Machine-learning estimates, not calculations

1. sapphire (aluminium oxide), defect pair of substitutional zirconium on the aluminum site and substitutional antimony on the aluminum site: ML-predicted HSE06 (remark: shallow levels aren't counted) (2−/3−) defect level below the bottom of the conduction band 0.41 eV
2. indium(III) phosphide, interstitial vanadium diffusion, +5 charge state: ML-r2SCAN migration barrier 2.33 eV
3. bixbyite indium sesquioxide, defect pair of substitutional zinc on the indium site and substitutional copper on the indium site: ML-HSE06 pair binding energy (neutral pair from neutral constituents, positive if bound) 0.85 eV
4. beta-Ga2O3 [C2/m], I on O's site next to Mg on Ga's site: ML-HSE06 pair binding energy ((I_O-Mg_Ga)⁺ from I_O⁺ + Mg_Ga⁰, positive if bound) 1.03 eV
5. low quartz (silicon dioxide), defect pair of interstitial nitrogen and substitutional magnesium on the silicon site: ML-predicted HSE06 (remark: shallow levels aren't counted) acceptor ionization energy (0/−) 3.01 eV
6. gallium(III) arsenide, defect pair of substitutional zinc on the gallium site and substitutional lanthanum on the gallium site: surrogate HSE06 pair binding energy ((La_Ga-Zn_Ga)⁰ from La_Ga⁰ + Zn_Ga⁻ + h⁺, positive if bound) 0.16 eV
7. 4H-carborundum [P63mc, hexagonal], defect pair of interstitial chromium and interstitial carbon: ML-predicted HSE06 pair binding energy (n-type limit, EF = Ec, positive if bound) 2.32 eV
8. gallium(III) nitride, defect pair of substitutional molybdenum on the gallium site and substitutional beryllium on the gallium site: ML-estimated HSE06 pair binding energy (EF = Ev + Eg/2, positive if bound) 0.98 eV